# A fitted model's guesses (not first-principles results)

WCr₃Nb₂ in R3̄m was studied in ML-r2SCAN, where its E_coh per atom equals 5.09 eV atom⁻¹. Fe3Pt3Sn2 in Immm was studied in ML-r2SCAN, where its E_coh per atom equals 4.90 eV atom⁻¹. ScAl₄Fe₃PRu₂ in I4̄m2 was studied in ML-r2SCAN, where its E_coh per atom equals 4.92 eV atom⁻¹. AuY₂P₃ in Fmmm was studied in ML-r2SCAN, where its E_coh per atom equals 4.78 eV atom⁻¹. Within ML-r2SCAN+rVV10, BiAgSrBa in F4̄3m is found to have an E_coh per atom of 3.22 eV atom⁻¹. Cu₃Li₂KAs₂ in R3̄m was studied in ML-r2SCAN, where its E_coh per atom equals 3.09 eV atom⁻¹. Within ML-r2SCAN, Al₅InIr₆ in C2/m is found to have an E_coh per atom of 6.11 eV atom⁻¹. Zn₆P₃N in P4₂/nmc was studied in ML-r2SCAN, where its E_coh per atom equals 2.53 eV atom⁻¹. Within ML-r2SCAN, AgFe₂Ta in P4/mmm is found to have an E_coh per atom of 4.78 eV atom⁻¹. Within ML-r2SCAN+rVV10, K2ScAlF6 in Fm-3m is found to have an E_coh per atom of 4.94 eV atom⁻¹. Within ML-r2SCAN, Ga₄PtNiSc₂ in Amm2 is found to have an E_coh per atom of 4.52 eV atom⁻¹. Within ML-r2SCAN+rVV10, InTeCl in P213 is found to have an E_coh per atom of 2.94 eV atom⁻¹. Within ML-r2SCAN+rVV10, NaPu4S5 in I4/m is found to have an E_coh per atom of 5.16 eV atom⁻¹. VCo₂U in P4/mmm was studied in ML-r2SCAN, where its E_coh per atom equals 4.94 eV atom⁻¹. Within ML-r2SCAN, PtGa4Sc in I4/mcm is found to have an E_coh per atom of 4.16 eV atom⁻¹. Y3AsSe3 in P21/m was studied in ML-r2SCAN+rVV10, where its E_coh per atom equals 5.48 eV atom⁻¹. Within ML-r2SCAN, Sr₅Si₂N₆ in C2/c is found to have an E_coh per atom of 4.83 eV atom⁻¹. Ir₃Ba₅ in I4/mcm was studied in ML-r2SCAN, where its E_coh per atom equals 4.05 eV atom⁻¹. Within ML-r2SCAN, ThHfK₄N₁₂O₃₆ in P2₁/c is found to have an E_coh per atom of 4.17 eV atom⁻¹. Within ML-r2SCAN+rVV10, CdLa₃Li in Cmcm is found to have an E_coh per atom of 3.20 eV atom⁻¹. RhPt6Cu in C2/m was studied in ML-r2SCAN, where its E_coh per atom equals 5.52 eV atom⁻¹. Within ML-r2SCAN, Ge8PIr2Rh2 in Pm-3m is found to have an E_coh per atom of 4.78 eV atom⁻¹. In₄Pd₅Ba₂ in Fmmm was studied in ML-r2SCAN+rVV10, where its E_coh per atom equals 4.01 eV atom⁻¹. Within ML-r2SCAN, ThHf₂C₃ in Immm is found to have an E_coh per atom of 7.68 eV atom⁻¹. Within ML-r2SCAN, Tc₂ZrSi₂ in I4/mmm is found to have an E_coh per atom of 6.16 eV atom⁻¹. Zn₉Ru₅La₂ in I4/mmm was studied in ML-r2SCAN, where its E_coh per atom equals 3.52 eV atom⁻¹. Within ML-r2SCAN, Rh₂SnNiAl₂Ti₃ in Cmmm is found to have an E_coh per atom of 5.15 eV atom⁻¹. Within ML-r2SCAN, Sr7AgTi24O48 in Cmmm is found to have an E_coh per atom of 6.57 eV atom⁻¹. Within ML-r2SCAN, Ce₄NTe₂S in P2/m is found to have an E_coh per atom of 5.38 eV atom⁻¹. Within ML-r2SCAN, GaHf₄C₂Se in P6̄m2 is found to have an E_coh per atom of 6.83 eV atom⁻¹. Within ML-r2SCAN, Li2In12Co7Ni28Pd9 in P-6m2 is found to have an E_coh per atom of 4.12 eV atom⁻¹. Within ML-r2SCAN, sodium lanthanum sulfide in I4₁/amd is found to have an E_coh per atom of 4.86 eV atom⁻¹.